Approximate values from a learned model

Calculations on Zn₂SiS₂ (space group R3m) (temperature: 300) with ML-DFT (r2SCAN) yield an isotopically pure average lattice thermal conductivity at room temperature (r2SCAN, BTE) of 24.5 W/(m·K).
Calculations on a (100)-oriented Al₈Bi₄S₉O₉ surface (space group C2/c) with ML-DFT (r2SCAN) yield an energy of adsorption of OH (r²SCAN meta-GGA) of 0.61 eV.
With ML-hybrid DFT (HSE06), we obtain for CeHf3Zr8C8O6 (space group P-62m) an estimated bandgap of 0.00 eV.
Calculations on the (100) surface of Sc (space group Fm-3m) with ML-DFT (r2SCAN) yield a work function of 3.21 eV.